Calculated results with some random noise added

monoclinic Al2O3 (space group C2/m, no. 12), interstitial S (S(i)) diffusion, θ-phase, neutral charge state by approximate r2SCAN → E_mig along [0 1 0] 0.54 eV
SiC (space group P63mc), vanadium migration by the interstitial mechanism, 4H, charge 0, unpaired electrons: 1 by approximate HSE06 (remark: The lowest form's or the saddle's largest moves, in the smaller cell and then in HSE06, add up to over 0.8 Å, so HSE06's value is less sure) → ΔEm for migration in the (0 0 1) plane 3.16 eV
m-HfO2, complex of an O monovacancy and a H interstitial by approximate HSE06 (remark: the atom fills the vacancy) → binding energy of the complex for V(O)⁰ + H(i)¹⁺ -> (V(O)–H(i))¹⁺ (positive = bound) 2.85 eV
α-quartz SiO2, complex of a substitutional C impurity at the Si site and a F interstitial by approximate HSE06 (remark: some electrons of C_Si–F_i(-3) may be the host's own; C_Si–F_i(-3) may not be converged; C_Si–F_i can rearrange into a lower defect) → transition level ε(2−/3−) measured from the VBM 7.33 eV